We used a machine-learned model to estimate what the named method would give for every value below; these are not calculations or measurements. Some random noise has been added.

ML-HSE06 puts the binding energy (cost of moving the two defects far apart, all species neutral) for one O atom in place of a host Ge atom directly beside a vacant Ge site in SiGe (F-43m) at about 1.92 eV.
If you need the defect-pair binding energy (all species neutral, positive for attraction) for the Ru interstitial in the first coordination shell of the W-on-Ge substitution in SiGe (F-43m), ML-HSE06 gives 1.6 eV.
Method: ML-HSE06; property: pairwise binding energy; structure: a single Re atom replacing Si in the first coordination shell of substitutional Ge in silicon (remark: all defects neutral); value: -0.07 eV.
Estimated complex binding energy (sum of the two neutral formation energies minus that of the neutral pair) for germanium containing an interstitial Li atom and Be substituting for Ge as nearest neighbours (ML-HSE06): 1.6 eV.
Method: ML-HSE06; property: binding energy (neutral pair relative to its separate neutral parts, positive if bound); structure: the 1NN complex of Br at a site normally held by Si with the Pd_Ge substitutional defect in SiGe, ordered as zinc blende (the real alloy is random); value: 1.86 eV.
Based on ML-HSE06, the pair binding energy for substitutional C on the Si site and the Na-on-Si substitution in adjacent positions in the silicon lattice (remark: all defects neutral) is estimated at 1.4 eV.
The pairing energy (isolated neutral defects minus neutral pair, positive if bound) for an extra Nb atom between lattice sites and a substitutional Cr atom on neighbouring sites in Ge (Fd-3m), according to ML-HSE06, is 2.99 eV.
The ML-HSE06 number for the neutral-pair binding energy of the As_Ge substitutional defect as a nearest neighbour of interstitial Nb in Ge (Fd-3m) is 0.59 eV.
The value we adopt for the ML-HSE06 pair binding energy of Be occupying one Si site paired with Ag at an interstitial site at nearest-neighbour distance in SiGe (remark: all defects neutral) is 1.7 eV.
The table lists the ML-HSE06 interstitial trapping energy for Ni at an interstitial site held at the dopant-decorated vacancy Zn3V in germanium (remark: all defects neutral) as 1.3 eV.
For a defect pair in SiGe with the Ta-on-Si substitution next to Ba substituting for Ge, ML-HSE06 gives the complex binding energy (sum of the two neutral formation energies minus that of the neutral pair) as about 3.47 eV.
Density functional theory with ML-HSE06 puts the neutral complex binding energy for a defect pair in germanium with Br occupying one Ge site next to an extra Hf atom between lattice sites at 2.6 eV.
We consider a complex of Mn on the Si sublattice and the O-on-Si substitution at nearest-neighbour separation in SiGe (F-43m), for which the ML-HSE06 neutral complex binding energy is about 1.44 eV.
Turning to substitutional Ru on the Si site and the Zn interstitial on neighbouring sites in SiGe, ordered as zinc blende (the real alloy is random) (remark: all defects neutral), the ML-HSE06 defect-pair binding energy amounts to 1.7 eV.
According to ML-HSE06, the trap binding energy (last interstitial only, all species neutral, positive if trapped) for one B atom in an interstitial position trapped by a vacancy decorated with four N on adjacent substitutional sites in Ge equals about 3.7 eV.
